Surrogate-model predictions

When Bi(0001) on a Si(111) substrate is calculated with ML-predicted r2SCAN+rVV10 (remark: this method failed a lab check: work of separation), the work of separation is 1.13 J/m².
When the Sr(001)–O-ended delafossite-structured PdCoO2(0001) interface is calculated with ML-predicted r2SCAN+rVV10 (remark: this method has passed no lab check, and failed one on pairs that react), the work of separation is 4.45 J/m².
When Ta2Ni(110) on a hexagonal CdSe(10-10) substrate is calculated with ML-predicted r2SCAN+rVV10 (remark: this method failed a lab check: work of separation), the work of separation is 2.4 J/m².
When Ag(110) on a Nb2Se(001) substrate is calculated with ML-predicted r2SCAN+rVV10, the work of separation is 1.23 J/m².
We ran ML-predicted r2SCAN+rVV10 on P63/mmc Sr(0001) on Cmc21 Rb2S3(110) (remark: this method failed a lab check: work of separation) and found that its work of separation is 1.92 J/m².
When Sn(101) on a hexagonal ZnS(0001)A substrate is calculated with ML-predicted r2SCAN+rVV10 (remark: this method failed a lab check: work of separation), the work of separation is 0.94 J/m².
When Ni3N(0001) on a TiSi2(001) [Fddd] substrate is calculated with ML-predicted r2SCAN+rVV10, the work of separation is 4.93 J/m².
We ran ML-predicted r2SCAN+rVV10 on MgH2(100) on a CaCN2(11-20) substrate and found that its work of separation is 0.57 J/m².